Properties predicted by machine learning for materials that may not exist

- amorphous Sc51Si49 oxynitride with 15% N: ML-r2SCAN+rVV10 (remark: a learned potential made the glass) density ρ 3.16 g/cm³
- amorphous W32Ca59La9: ML-r²SCAN (remark: a learned potential made the glass) density ρ 4.66 g/cm³
- a-(Nb2O5)0.389(TeO2)0.611: ML-r2SCAN+rVV10 (remark: a learned potential made the glass) density ρ 4.86 g/cm³
- amorphous Co42Fe25B33 alloy: ML-r²SCAN (remark: a learned potential made the glass) density ρ 7.64 g/cm³
- a-Zr0.92Hf0.08O1.581N0.279: ML-r2SCAN+rVV10 (remark: a learned potential made the glass) density ρ 5.89 g/cm³
- amorphous Ni57Al43 oxynitride with 39% N: ML-r2SCAN+rVV10 (remark: a learned potential made the glass) density ρ 4.34 g/cm³
- a-W0.58Si0.42O1.133N0.965: ML-r2SCAN+rVV10 (remark: a learned potential made the glass) density ρ 6.42 g/cm³
- a-Si0.64B0.27Ca0.09O0.578N0.798: ML-r2SCAN+rVV10 (remark: a learned potential made the glass) density ρ 2.60 g/cm³
- a-Ag9Te30Se61: ML-r2SCAN+rVV10 (remark: a learned potential made the glass) density ρ 5.35 g/cm³
- a-(Al2O3)0.437(Ta2O5)0.244(HfO2)0.319: ML-r2SCAN+rVV10 (remark: a learned potential made the glass) density ρ 6.27 g/cm³
- amorphous Bi85K11B4 oxide: ML-r2SCAN+rVV10 (remark: a learned potential made the glass) density ρ 7.74 g/cm³
- a-(Ta2O5)0.389(TiO2)0.375(ZrO2)0.236: ML-r2SCAN+rVV10 (remark: a learned potential made the glass) density ρ 6.50 g/cm³
- a-Ag13As11S76: ML-r2SCAN+rVV10 (remark: a learned potential made the glass) density ρ 3.27 g/cm³
- a-(HfO2)0.48(BaO)0.26(ZrO2)0.26: ML-r2SCAN+rVV10 (remark: a learned potential made the glass) density ρ 7.04 g/cm³
- a-(GeO2)0.837(B2O3)0.163: ML-r2SCAN+rVV10 (remark: a learned potential made the glass) density ρ 3.25 g/cm³
- amorphous Al51Si21B18Ca10 oxide: ML-r2SCAN+rVV10 (remark: a learned potential made the glass) density ρ 2.67 g/cm³
- a-Ge20Te15S65: ML-r2SCAN+rVV10 (remark: a learned potential made the glass) density ρ 3.11 g/cm³
- amorphous Cr55Al20Si13Zr12 oxide: ML-r2SCAN+rVV10 (remark: a learned potential made the glass) density ρ 3.79 g/cm³
- a-As34Sb28Te38: ML-r2SCAN+rVV10 (remark: a learned potential made the glass) density ρ 5.66 g/cm³
- a-(SiO2)0.734(Na2O)0.266: ML-r2SCAN+rVV10 (remark: a learned potential made the glass) density ρ 2.37 g/cm³
- amorphous Zr69P26Si5: ML-r²SCAN (remark: a learned potential made the glass) density ρ 6.04 g/cm³
- amorphous In40Sb39Ga21 oxide: ML-r2SCAN+rVV10 (remark: a learned potential made the glass) density ρ 6.26 g/cm³
- a-Si0.66Sr0.23Al0.05B0.06O0.574N0.761: ML-r2SCAN+rVV10 (remark: a learned potential made the glass) density ρ 3.21 g/cm³
- amorphous Ti57Nb33Zn10 oxide: ML-r2SCAN+rVV10 (remark: a learned potential made the glass) density ρ 4.32 g/cm³